Surrogate-model predictions

At the estimated HSE06 level, F on O's site next to interstitial Li in monoclinic HfO2 (P21/c) (remark: shallow levels aren't counted) shows a transition level below conduction band (+2/0) of 0.67 eV.

According to ML-predicted HSE06, a nearest-neighbor pair of the oxygen vacancy and arsenic at a gallium site in β-Ga2O3 (remark: shallow levels aren't counted) has a transition level below conduction band (+2/0) of 1.23 eV.